Approximate values from a learned model (not calculations)

Formula & Symmetry & Case & Functional & Remark & Result \\
\hline
GdSi2 on AlSb(001) & - & - & ML-r²SCAN & - & interface energy -0.08 J/m² \\
Sr2Pd3Mg & R-3m, rhombohedral & - & ML-r²SCAN & - & predicted band gap 0.00 eV \\
Fm-3m yttrium antimonide (100) deposited on Cmcm titanium disilicide (021) & - & - & ML-r2SCAN+rVV10 & this method failed a lab check & work of separation 1.20 J/m² \\
amorphous Nb86Si14 oxide & - & - & ML-r2SCAN+rVV10 & a learned potential made the glass & density 3.86 g/cm³ \\
Cs2TeS2 & Cmc2_1, orthorhombic & - & ML-r2SCAN+rVV10 & - & bulk modulus 18.1 GPa \\
Hf2Al6CdB4 & R3m, rhombohedral & - & ML-r²SCAN & - & shear modulus 80 GPa \\
NF3 & P6_3, hexagonal & - & ML-HSE & - & predicted band gap 9.08 eV \\
glassy Ge0.42Se0.58 & - & - & an ML model of a learned potential & - & density 4.47 g/cm³ \\
F-43m boron arsenide (110)/Pm-3m Na3OCl(100) interface & - & - & ML-r2SCAN+rVV10 with HSE06 band edges & - & valence offset (film less substrate) 1.67 eV \\
CoIrPd & Pmmn, orthorhombic & - & ML-r2SCAN+rVV10 & - & predicted band gap 0.00 eV \\
Rb8Li8Mg7NiO16 & Cm & - & ML-r²SCAN & - & shear modulus 30.2 GPa \\
a-Al0.7La0.3O1.5 in contact with Si3Ge & - & - & ML-r2SCAN with hybrid band edges & a learned potential made the glass; this method failed a lab check & electron barrier 2.12 eV \\
Lu2HgSiO6 & C2/c, monoclinic & substitutional aluminum on the silicon site (AlSi) & ML-r2SCAN with HSE06 band edges & further charges may be stable & transition level above valence band (0/-1) 0.94 eV \\
La4ZnS5O4 & C2/m, monoclinic & - & ML-r2SCAN+rVV10 & - & energy of formation -2.64 eV/atom \\
C4H22Br3NdO10 & P-1 & - & ML-r2SCAN+rVV10 & - & mean electron mass 0.77 m_e \\
La28SnBi7 & I4/mmm, tetragonal & (001) face & ML-r²SCAN & - & work function 2.67 eV \\